# Neural-network predictions for possibly hypothetical materials

compound  space group  system  functional  IP [eV]
HgNi₃S₄ (0 1 2) surface  P1̄  -  ML-r2SCAN meta-GGA  5.5
Li2CdF4  Imma  (101) surface  ML-r2SCAN meta-GGA  7.3
potassium orthovanadate (K₃VO₄)  Pnma  (0 1 1) slab  ML-r2SCAN+rVV10  4.6
SrCa₇Hf₄O₁₆ (1 1 0) surface  P4₂/nmc  -  ML-r2SCAN meta-GGA  4.9
Ag₃PS₃ (112̄3) surface  R3c  -  ML-r2SCAN meta-GGA  5.4
FeAlO₄ (0 1 0) surface  P2₁/c  -  ML-r2SCAN meta-GGA  7.5
Mg₂HgAs₂ (1 0 2) surface  P1̄  -  ML-r2SCAN meta-GGA  4.7
KBe₂B₃O₇ (5 1 0) surface  C2/c  -  ML-r2SCAN meta-GGA  6.1
CsCeAuSe₃ (0 1 0) surface  Cmcm  -  ML-r2SCAN+rVV10  2.8
Cs4CdPdTe4  Ibam  (121) surface  ML-r2SCAN+rVV10  3.4
NaBiO₂ (0 0 1) surface  P2₁/c  -  ML-r2SCAN meta-GGA  4.6
Sc₂Zr₃N₆ (0001) surface  P6₃/mcm  -  ML-r2SCAN meta-GGA  5.4
Li₂HPO₃·H₂O (2 0 1̄) surface  P2₁/c  -  ML-r2SCAN+rVV10  6.8
Sr₂CO₄ (3 0 1) surface  Pnma  -  ML-r2SCAN meta-GGA  4.9
C₁₂H₁₈N₄O₂ (1 1 0) surface  C2/c  -  ML-r2SCAN+rVV10  5.3
CuHg₂AlTe₄ (1 2 1) surface  I4̄  -  ML-r2SCAN+rVV10  5.1
Mg₂Si₂AsP₃ (3 0 1̄) surface  C2  -  ML-r2SCAN meta-GGA  5.5
InMoTe₃ (4 1 2̄) surface  Pm  -  ML-r2SCAN+rVV10  4.9
Na₂CuSe₂O₈ (0 0 1) surface  P1̄  -  ML-r2SCAN+U+rVV10  7.5
Ba₆Ti₂SnO₁₂ (1 1 0) surface  P4₂/mbc  -  ML-r2SCAN meta-GGA  3.8
Ag2ZnAsTe2Se2  C2  (101) surface  ML-r2SCAN+rVV10  5.2
Na₃PO₃S (112̄0) surface  R3c  -  ML-r2SCAN meta-GGA  4.4
Cd2Ge2SbP3  C2  (001) surface  ML-r2SCAN meta-GGA  4.7
Ag₄Li₂Ti₂O₇ (1 0 0) surface  P2₁/c  -  ML-r2SCAN meta-GGA  5.2